Surrogate-model predictions

At the ML-estimated r²SCAN+rVV10 level, a tetragonal CrO2(101)/monoclinic LaVO4(011) junction (remark: this method failed a lab check: work of separation) shows an ideal work of separation of 1.03 J m-2. According to ML-estimated r²SCAN+rVV10, a L12 VIr3(111)/fcc Ag(111) junction has an ideal work of separation of 2.96 J m-2.